Machine-learning estimates, not calculations

surrogate DFT-HSE06 gives V_N-mediated Te_N diffusion in wurtzite aluminium nitride [P6_3mc, no. 186] (q=+4) a migration barrier of 3.48 eV. ML-predicted DFT-r2SCAN gives W_i migration in zinc blende gallium monoarsenide [F-43m, no. 216] (q=+3) a migration barrier of 1.58 eV. surrogate DFT-r2SCAN predicts that P_i migration in θ-aluminum(III) oxide [C2/m, no. 12] (q=+3) has a migration barrier of 1.91 eV. ML-DFT-r2SCAN predicts that Co migration by the interstitial mechanism in SiC [F-43m] (3C, charge 0) has a migration barrier of 1.81 eV. ML-estimated DFT-r2SCAN predicts that Be_i migration in hexagonal boron nitride [P6_3/mmc, no. 194] (q=0) has a migration barrier of 0.27 eV. estimated DFT-HSE06 gives V_O-mediated C_O diffusion in zircon-type hafnium(IV) silicate [I4_1/amd, no. 141] (q=+2) a migration barrier of 2.33 eV. ML-estimated DFT-r2SCAN predicts that Ca_i migration in zinc blende gallium monophosphide [F-43m, no. 216] (q=+2) has a migration barrier of 1.47 eV. estimated DFT-r2SCAN predicts that Te_i migration in orthorhombic yttrium(III) fluoride [Pnma, no. 62] (q=-2) has a migration barrier of 1.07 eV. ML-predicted DFT-r2SCAN gives Ti_i migration in wurtzite beryllium monoxide [P6_3mc, no. 186] (q=+4) a migration barrier of 2.29 eV. ML-estimated DFT-r2SCAN gives N migration by the vacancy mechanism in ZnS [F-43m] (zinc-blende, on S's site, paired with a vacancy of S, charge +3) a migration barrier of 1.75 eV. ML-DFT-r2SCAN gives V_Ti-mediated Be_Ti diffusion in anatase titanium(IV) oxide [I4_1/amd, no. 141] (q=-6) a migration barrier of 1.89 eV. ML-estimated DFT-r2SCAN predicts that Ti_i migration in polar orthorhombic hafnium(IV) oxide [Pca2_1, no. 29] (q=+3) has a migration barrier of 2.79 eV. ML-estimated DFT-HSE06 predicts that Te_i migration in α-quartz germanium(IV) oxide [P3_121, no. 152] (q=-2) has a migration barrier of 0.59 eV. ML-DFT-r2SCAN predicts that Ga migration by the vacancy mechanism in TiN [Fm-3m] (rock-salt, on N's site, paired with a vacancy of N) has a migration barrier of 3.57 eV. surrogate DFT-HSE06 gives Cr_i migration in β-gallium sesquioxide [C2/m, no. 12] (q=+2) a migration barrier of 0.71 eV. ML-predicted DFT-r2SCAN gives Co migration by the interstitial mechanism in Sc2O3 [Ia-3] (bixbyite, charge 0) a migration barrier of 0.69 eV.